## PbSe (lead(II) selenide) (Fm-3m, no. 225), F dopant on a Se site (F<sub>Se</sub>)
ML-hybrid DFT (HSE06) results
remark: further charges may be stable
transition level above valence band (+1/0): 0.7 eV

## CaLaAgSe<sub>3</sub> (P2<sub>1</sub>/m, no. 11), Li dopant on a Ca site (Li<sub>Ca</sub>)
ML-DD-RSH-CAM results
remark: further charges may be stable
transition level above valence band (+1/0): 0.1 eV

## Li<sub>2</sub>NiSiO<sub>4</sub> (lithium nickel orthosilicate) (Pmn2<sub>1</sub>, no. 31), H dopant on an O site (H<sub>O</sub>)
ML-r2SCAN with HSE06 band edges results
remark: further charges may be stable
transition level above valence band (+1/0): 2.6 eV

## SnS<sub>2</sub> (tin(IV) sulfide) (P2<sub>1</sub>/c, no. 14), In dopant on a Sn site (In<sub>Sn</sub>)
ML-PBE0 results
remark: further charges may be stable
transition level above valence band (+1/0): 0.7 eV

## Ag<sub>6</sub>Te<sub>5</sub>S<sub>10</sub> (P1, no. 1), P dopant on a S site (P<sub>S</sub>)
ML-DD-RSH-CAM results
remark: further charges may be stable
transition level above valence band (+1/0): 0.2 eV

## Eu2SiO4 (P21/c), F on O's site
ML-r2SCAN with HSE06 band edges results
remark: further charges may be stable
transition level above valence band (+1/0): 2.1 eV

## InGaO<sub>3</sub> (P6<sub>3</sub>/mmc, no. 194), N dopant on an O site (N<sub>O</sub>)
ML-hybrid DFT (HSE06) results
remark: further charges may be stable
transition level above valence band (+1/0): 1.1 eV

## C7H6N4Zn (C2/c), H vacancy
ML-hybrid DFT (HSE06) results
remark: further charges may be stable
transition level above valence band (+1/0): 2.2 eV

## Rb2PdF6 (Fm-3m), Sr on Rb's site
ML-hybrid DFT (HSE06) results
remark: further charges may be stable
transition level above valence band (+1/0): 3.1 eV

## InVO4 (P2/c), F on O's site
ML-hybrid DFT (HSE06) results
remark: further charges may be stable
transition level above valence band (+1/0): 2.2 eV

## Ca2Sn (Pnma), Bi on Sn's site
ML-hybrid DFT (HSE06) results
remark: further charges may be stable
transition level above valence band (+1/0): 0.4 eV

## Ag<sub>2</sub>HgGeS<sub>4</sub> (Pmn2<sub>1</sub>, no. 31), Re dopant on a Ge site (Re<sub>Ge</sub>)
ML-r2SCAN with HSE06 band edges results
remark: further charges may be stable
transition level above valence band (+1/0): 1.2 eV

## BaZnP<sub>2</sub>Se<sub>6</sub> (P2<sub>1</sub>, no. 4), P monovacancy (V<sub>P</sub>)
ML-hybrid DFT (HSE06) results
remark: further charges may be stable
transition level above valence band (+1/0): 1.4 eV

## V<sub>2</sub>O<sub>5</sub> (vanadia) (P2<sub>1</sub>/m, no. 11), vanadium monovacancy (v<sub>V</sub>)
ML-r2SCAN+rVV10 with HSE06 band edges results
remark: further charges may be stable
transition level above valence band (+1/0): 0.8 eV

## Mg2ZnS3 (Cc), F on S's site
ML-r2SCAN with HSE06 band edges results
remark: further charges may be stable
transition level above valence band (+1/0): 3.2 eV

## KInSb<sub>4</sub> (Cm, no. 8), C dopant on a Sb site (C<sub>Sb</sub>)
ML-hybrid DFT (HSE06) results
remark: further charges may be stable
transition level above valence band (+1/0): 0.1 eV

## Cd<sub>3</sub>SiO<sub>5</sub> (cadmium oxyorthosilicate) (P4/nmm, no. 129), In dopant on a Cd site (In<sub>Cd</sub>)
ML-DD-RSH-CAM results
remark: further charges may be stable
transition level above valence band (+1/0): 3.7 eV

## LaCuTe<sub>2</sub> (P-42<sub>1</sub>m, no. 113), Cu antisite on the Te site (Cu<sub>Te</sub>)
ML-r2SCAN with HSE06 band edges results
remark: further charges may be stable
transition level above valence band (+1/0): 0.9 eV

## ZrSb<sub>2</sub>O<sub>7</sub> (C2/c, no. 15), Ir dopant on an O site (Ir<sub>O</sub>)
ML-r2SCAN with HSE06 band edges results
remark: further charges may be stable
transition level above valence band (+1/0): 2.5 eV

## SrSmGaO<sub>4</sub> (P2<sub>1</sub>2<sub>1</sub>2<sub>1</sub>, no. 19), Ga antisite on the Sm site (Ga<sub>Sm</sub>)
ML-DD-RSH-CAM results
remark: further charges may be stable; 4f levels left out
transition level above valence band (+1/0): 1.7 eV

## Ga<sub>3</sub>SbAsP (P-6c2, no. 188), Sb antisite on the Ga site (Sb<sub>Ga</sub>)
ML-hybrid DFT (HSE06) results
remark: further charges may be stable
transition level above valence band (+1/0): 0.5 eV

## Ac<sub>2</sub>O<sub>3</sub> (actinium(III) oxide) (Pnma, no. 62), P dopant on an O site (P<sub>O</sub>)
ML-hybrid DFT (HSE06) results
remark: further charges may be stable
transition level above valence band (+1/0): 2.4 eV

## pyrite-type platinum dinitride, P dopant on a N site (P<sub>N</sub>)
ML-r2SCAN with HSE06 band edges results
remark: further charges may be stable
transition level above valence band (+1/0): 0.0 eV

## ZrSe<sub>2</sub> (zirconium(IV) selenide) (P-3m1, no. 164), Sm dopant on a Zr site (Sm<sub>Zr</sub>)
ML-hybrid DFT (HSE06) results
remark: further charges may be stable; 4f levels left out
transition level above valence band (+1/0): 0.0 eV